formula & space group & method & result \\
\hline
Cr₃Br₂Cl₄ & Pnnm, no. 58 & ML-r2SCAN+U and HSE06 & optical dielectric constant 3.43 \\
MgCrO₄ & Cmmm, no. 65 & ML-DFT-r2SCAN & r2SCAN-calculated ε_inf 7.74 \\
NaC₅AsO & R3m, no. 160 & ML-DFT-r2SCAN & optical dielectric constant 4.64 \\
Ba₆Nb₂O₁₁ & P1, no. 1 & ML-DFT-r2SCAN & optical dielectric constant 4.02 \\
Rb2VF6 & Fm-3m & ML-DFT-HSE06 & optical dielectric constant 2.05 \\
NiHf11O24 & P-1 & ML-DFT-r2SCAN & r2SCAN-calculated ε_inf 5.52 \\
BaEr2Co3Si2O11 & P-6m2 & ML-HSE06, on the structure from r2SCAN+U & optical dielectric constant 3.60 \\
Mg₂Ti₃O₈ & Cm, no. 8 & ML-DFT-HSE06 & optical dielectric constant 4.23 \\
In₂MoO₆ & P2/c, no. 13 & ML-DFT-r2SCAN & optical dielectric constant 5.46 \\
C22H38Cl2O8P2Pt & P-1 & ML-DFT-r2SCAN & r2SCAN-calculated ε_inf 2.64 \\
Zn2Mg(BO3)2 & C2/m & ML-DFT-r2SCAN & optical dielectric constant 3.15 \\
Zn₂Sc₂B₄O₁₁ & P-1, no. 2 & ML-DFT-r2SCAN & r2SCAN-calculated ε_inf 3.42 \\
Tl2Co5O10 & P-1 & ML-DFT-r2SCAN & optical dielectric constant 8.7 \\
PH34C26Br2N & P-1 & ML-DFT-r2SCAN & r2SCAN-calculated ε_inf 2.76 \\
Y₆CdGe₇S₃O₃₃ & R3c, no. 161 & ML-DFT-HSE06 & optical dielectric constant 3.09 \\
Ba₂Sc₂Se₅ & P-3m1, no. 164 & ML-DFT-HSE06 & optical dielectric constant 6.23 \\
Ag₂TaSbO₆ & P2₁/c, no. 14 & ML-DFT-HSE06 & optical dielectric constant 4.77 \\
LuY₁₅Mo₁₆O₄₈ & Cm, no. 8 & ML-r2SCAN+U and HSE06 & optical dielectric constant 5.02 \\
GeS₂ & Cmc2₁, no. 36 & ML-DFT-r2SCAN & r2SCAN-calculated ε_inf 5.45 \\
SrBe(PO₄)F & P2₁/c, no. 14 & ML-DFT-r2SCAN & optical dielectric constant 2.56 \\
Mg₂MoO₄(SeO₃) & P2₁, no. 4 & ML-DFT-r2SCAN & optical dielectric constant 3.00 \\
BaCdS₂ & Pnma, no. 62 & ML-r2SCAN and r2SCAN+rVV10 & optical dielectric constant 5.54 \\
Tl₁₀Hg₃Pt₃PbSe₁₅ & I-42m, no. 121 & ML-DFT-r2SCAN & r2SCAN-calculated ε_inf 13.1 \\
SrGa₂(SeO₃)₄ & P-1, no. 2 & ML-DFT-r2SCAN & r2SCAN-calculated ε_inf 3.36 \\